## GaAlP2S8 (P222)
ML-r2SCAN+rVV10 results
estimated band-gap energy: 2.80 eV

## Zr (P63/mmc), dilute Al solute
ML-r²SCAN results
impurity solution energy relative to its pure element: -0.83 eV

## rhombohedral antimony (R3̄m, No. 166), O in dilute solid solution
ML-r2SCAN+rVV10 results
impurity solution energy relative to its pure element: -0.12 eV

## Mn₂Ga₅/InGaAs₂ (001) metal-semiconductor junction
ML-r2SCAN with HSE06 band edges results
remark: this method failed a lab check
Ec − EF at the interface: -0.05 eV

## Mn in Mo at 600 K
ML-r²SCAN results
GB segregation free energy: -0.39 eV

## cubic BiSc₆S₈ (Fm3̄m, No. 225)
ML-r2SCAN+rVV10 results
bulk modulus K: 81 GPa

## HfTi3InSi4B (Cm)
ML-r²SCAN results
Drude plasma frequency: 3.01 eV

## In3Te4 (R-3m), (0001) surface
ML-RPBE results
CO adsorption energy using the revised PBE functional of Hammer, Hansen and Nørskov: 0.03 eV

## cubic VNi₄Pt (F4̄3m, No. 216)
ML-r²SCAN results
room-temperature resistivity: 24.3 μΩ cm

## orthorhombic Rb₃Ac₂AuS₄ (Pmmm, No. 47)
ML-HSE06+D3 results
heat of formation: -1.70 eV atom⁻¹

## hexagonal Ni₂Sn (0001) (P6₃/mmc, No. 194)
ML-r²SCAN results
vacuum work function: 4.38 eV

## Ir (111) bonded to wolframite-type InTaO₄ (1̄11)
ML-r2SCAN+rVV10 results
remark: this method failed a lab check
work of separation: 1.48 J/m²

## W3Mo2N6 (P63/mcm)
ML-r²SCAN results
heat of formation: -0.47 eV atom⁻¹

## Cs2CdBr2F2 (I4/mmm)
ML-r2SCAN+rVV10 results
effective mass of electrons: 0.46 m₀

## 1L arsenene in contact with Ga (010)
ML-r2SCAN+rVV10 with HSE06 band edges results
remark: this method failed a lab check
Ec − EF at the interface: 0.72 eV

## monoclinic ZnH₄I₂O₁₀·4H₂O (C2/c, No. 15)
ML-r2SCAN+rVV10 results
effective mass of holes: 11.2 m₀

## BaRhGe (P4/nmm), (100) surface
ML-RPBE results
S adsorption energy (RPBE): -2.48 eV

## In₀.₁₈₇₅Al₀.₈₁₂₅As₀.₀₆₂₅P₀.₉₃₇₅/Al₀.₁₂₅In₀.₈₇₅As₀.₈₁₂₅P₀.₁₈₇₅ heterostructure, (001) orientation, at the in-plane lattice constant of GaAs
ML-HSE06 with spin–orbit coupling results
remark: this method failed a lab check
valence band offset (In₀.₁₈₇₅Al₀.₈₁₂₅As₀.₀₆₂₅P₀.₉₃₇₅ relative to Al₀.₁₂₅In₀.₈₇₅As₀.₈₁₂₅P₀.₁₈₇₅): -0.92 eV

## tetragonal BiGa₂S₄ (P4/nnc, No. 126), neutral Bi vacancy, Bi-rich regime
ML-r2SCAN+rVV10 results
ΔEf: 2.77 eV

## tellurium in hexagonal close-packed cobalt at 600 K
ML-r²SCAN results
GB segregation free energy: -0.77 eV

## In0.4375Al0.0625Ga0.5P/Al0.5Ga0.5As0.3125Sb0.6875 on GaP0.5Sb0.5(001)
ML-HSE06 with spin–orbit coupling results
remark: this method failed a lab check
conduction band offset (Al₀.₅Ga₀.₅As₀.₃₁₂₅Sb₀.₆₈₇₅ relative to In₀.₄₃₇₅Al₀.₀₆₂₅Ga₀.₅P): 0.22 eV

## amorphous niobium magnesium silicon boron oxynitride (Mg/(Nb+Mg+Si+B) = 0.22, Si/(Nb+Mg+Si+B) = 0.16, B/(Nb+Mg+Si+B) = 0.09, N/(N+O) = 0.4)
ML-r2SCAN+rVV10 results
remark: a learned potential made the glass
formation energy: -2.14 eV atom⁻¹

## film of Nb₆C₅ (021) on PdSe (100)
ML-r2SCAN+rVV10 with HSE06 band edges results
remark: this method failed a lab check
Ec − EF at the interface: 0.17 eV

## triclinic CaBi₂B₄O₁₀ (P1̄, No. 2)
ML-r²SCAN results
remark: without LO-TO splitting
top zone-centre optical mode: 1386 cm⁻¹

## Pt₂Ge₃ (100)/WSe₂ (0001) interface
ML-r2SCAN+rVV10 results
remark: this method failed a lab check
work of separation: 0.62 J/m²

## Zr51Be17Cr2W6 (Imma)
ML-r²SCAN results
G: 53 GPa

## hexagonal BaCa₂La₆O₁₂ (P6̄, No. 174)
ML-PBE0 results
low-frequency dielectric constant: 29.4

## 1L arsenene in contact with Zn (101̄0)
ML-r2SCAN+rVV10 with HSE06 band edges results
remark: this method failed a lab check
Ec − EF at the interface: 0.74 eV

## tetragonal cesium telluride (P4₂/mnm, No. 136), temperature: 300 K
ML-r2SCAN+rVV10 results
lattice thermal conductivity κl in the absence of isotopic disorder: 0.56 W/(m·K)

## orthorhombic TlPb₂BiO₄ (Cmm2, No. 35)
ML-HSE results
estimated band-gap energy: 2.27 eV

## Cu2MgSe2 (Pnnm), Cu vacancy, in the growth that favours it most
ML-r2SCAN+rVV10 with HSE06 band edges results
remark: further charges may be stable
formation energy with the Fermi level at midgap: -0.22 eV

## ScPt₃ (111)/ScF₃ (100) interface
ML-r2SCAN+rVV10 results
remark: this method failed a lab check
work of separation: 0.91 J/m²